Predictions of a model fitted to DFT (not simulated directly):

| Formula | Symmetry | System | Method | Ionization potential [eV] |
|---|---|---|---|---|
| Al3In3Si2O13 | C2/c | (001) slab, from the bulk band edges | ML-r²SCAN | 7.58 |
| LuGa2F9 | P-3m1 | (0001) slab, from the bulk band edges | ML-r²SCAN | 11.24 |
| zinc-blende ZnTe | - | (100) slab, from the bulk band edges | ML-HSE06 | 5.41 |
| PtGaSe | P21/c | (10-2) surface, from the bulk band edges | ML-HSE06 | 5.34 |
| MgSi5 | Cmcm | (001) slab, from the bulk band edges | ML-HSE06 | 4.53 |
| Rb4Mg3H10 | Cmce | (001) surface, from the bulk band edges | ML-HSE06 | 5.17 |
| CdIr2O4 | Fd-3m | (311) slab, from the bulk band edges | ML-r²SCAN | 4.81 |
| Sb5O8 | C2/m | (100) slab, from the bulk band edges | ML-HSE06 | 5.43 |
| CaMnZnP2 | P3m1 | (10-12) slab, from the bulk band edges | ML-HSE06 | 4.33 |
| Pt2OCl2 | I41/amd | (001) surface, from the bulk band edges | ML-r²SCAN | 6.64 |
| Ba2PuHfO6 | R-3 | (10-11) surface, from the bulk band edges | ML-r²SCAN | 3.46 |
| Cs2UNp2S6 | P-1 | (100) slab, from the bulk band edges | ML-HSE06 | 3.36 |
| CaBe2Sb2 | P-3m1 | (0001) slab, from the bulk band edges | ML-r²SCAN | 4.38 |
| LiTiSiSnO6 | P212121 | (011) surface, from the bulk band edges | ML-HSE06 | 5.91 |
| As2O3 | C2/m | (001) slab, from the bulk band edges | ML-HSE06 | 6.36 |
| Ni2PdNF11 | P-1 | (11-1) surface, from the bulk band edges | ML-HSE06 | 10.04 |
| Ag2Zn2Si2O7 | Ama2 | (100) slab, from the bulk band edges | ML-HSE06 | 7.00 |
| Ra2(O2)F2 | C2/m | (010) slab, from the bulk band edges | ML-HSE06 | 4.51 |
| Ti3O3N2 | Cmcm | (100) surface, from the bulk band edges | ML-r²SCAN | 5.99 |
| AgInSi2O6 | C2/c | (31-1) slab, from the bulk band edges | ML-HSE06 | 7.65 |
| CaBiFeTiO6 | R3 | (11-20) slab, from the bulk band edges | ML-r2SCAN+U | 6.55 |
| ordered Hg0.25Zn0.75O | Pmn21 | (010) slab, from the bulk band edges | ML-r²SCAN | 6.00 |
| CuMnFeO3 | P21/m | (001) slab, from the bulk band edges | ML-HSE06 | 5.31 |
| Ge(CO3)2 | Pa-3 | (100) slab, from the bulk band edges | ML-HSE06 | 10.39 |
| RhZr24O47 | P1 | (010) slab, from the bulk band edges | ML-HSE06 | 5.34 |
| Au2MoO4 | P42/mcm | (100) surface, from the bulk band edges | ML-HSE06 | 6.37 |
| ZnBe4Se5 | P21 | (001) slab, from the bulk band edges | ML-HSE06 | 6.38 |
| Ra6Bi2O11 | I-4 | (101) slab, from the bulk band edges | ML-r²SCAN | 4.09 |
| C20H14I2N4O2 | P-1 | (-112) slab, from the bulk band edges | ML-r²SCAN | 5.65 |
| Al35O3N33 | P3m1 | (11-20) slab, from the bulk band edges | ML-HSE06 | 6.18 |
| RbH2AsO4 | Fdd2 | (111) slab, from the bulk band edges | ML-r²SCAN | 6.85 |
| Cs3InAs2 | Ibam | (011) slab, from the bulk band edges | ML-r2SCAN+rVV10 | 2.47 |